Estimated by a model fitted to DFT

[estimated r2SCAN+rVV10] Tm (0001) on a Co2B (110) substrate: work of separation per unit area = 4.48 J m-2
[estimated r2SCAN+rVV10] P (010) on a cubic ZnS (110) substrate: work of separation per unit area = 0.24 J m-2
[estimated r2SCAN+rVV10] BaTe3 (100) on an AgI (111)B substrate: work of separation per unit area = 0.36 J m-2
[estimated r2SCAN+rVV10] HfIr3 (100) on an YbIn (111) substrate: work of separation per unit area = 3.54 J m-2
[estimated r2SCAN+rVV10] NiAs (10-10) on a Cu (100) substrate: work of separation per unit area = 2.18 J m-2
[estimated r2SCAN+rVV10] ZrPtGe (100) on a Ca2SnO4 (010) substrate (remark: this method failed a lab check: work of separation): work of separation per unit area = 3.64 J m-2
[estimated r2SCAN+rVV10] SrMg (100) on an InP (100) substrate (remark: this method failed a lab check: work of separation): work of separation per unit area = 2.75 J m-2
[estimated r2SCAN+rVV10] Ag (111) on a TiAl (110) substrate: work of separation per unit area = 2.41 J m-2
[estimated r2SCAN+rVV10] Al3Sc (111) bonded to V2C (110) (ζ-Fe2N type) (remark: this method has passed no lab check, and failed one on pairs that react): interface separation energy = 3.27 J m-2
[estimated r2SCAN+rVV10] Pca21 HfO2(210) on Pnma SrIn2O4(100): work of separation per unit area = 1.96 J m-2
[estimated r2SCAN+rVV10] Ti5Al2C3 (0001) on a TeO2 (100) substrate (remark: this method failed a lab check: work of separation): work of separation per unit area = 6.37 J m-2
[estimated r2SCAN+rVV10] WSe2 (0001) on a LaFeO3 (110) substrate: work of separation per unit area = 0.4 J m-2
[estimated r2SCAN+rVV10] LaCu2 (10-11) on a Pd2Ge (10-10) substrate: work of separation per unit area = 2.59 J m-2
[estimated r2SCAN+rVV10] YH2 (111) on a hexagonal MoTe2 (0001) substrate (remark: this method failed a lab check: work of separation): work of separation per unit area = 0.76 J m-2
[estimated r2SCAN+rVV10] I4/mmm Bi2O2Te(103) on Pm-3m CsAu(110): work of separation per unit area = 0.61 J m-2
[estimated r2SCAN+rVV10] Ac (111) on a TaSi2 (10-10) substrate: work of separation per unit area = 2.63 J m-2
[estimated r2SCAN+rVV10] Pd7Se2 (001) on an ilmenite-type CaSnO3 (10-14) substrate (remark: this method failed a lab check: work of separation): work of separation per unit area = 1.03 J m-2
[estimated r2SCAN+rVV10] Ga (010) bonded to TiSi2 (001) (C54 structure) (remark: this method has passed no lab check, and failed one on pairs that react): interface separation energy = 2.12 J m-2
[estimated r2SCAN+rVV10] Ho (10-10) on a NbAs (001) substrate: work of separation per unit area = 3.63 J m-2
[estimated r2SCAN+rVV10] Cs2ZrCl6 (110) on a zinc-blende BN (100) substrate: work of separation per unit area = 0.3 J m-2
[estimated r2SCAN+rVV10] Pt3Ge (211) on a Ta2GaC (0001) substrate: work of separation per unit area = 5.16 J m-2
[estimated r2SCAN+rVV10] P63/mmc Ru(10-10) on R-3m RbTmO2(10-14) (remark: this method failed a lab check: work of separation): work of separation per unit area = 1.32 J m-2
[estimated r2SCAN+rVV10] ThIr5 (10-10) on a LaZn (110) substrate: work of separation per unit area = 4.1 J m-2
[estimated r2SCAN+rVV10] CuAl2 (110) on a Tm (10-11) substrate: work of separation per unit area = 2.92 J m-2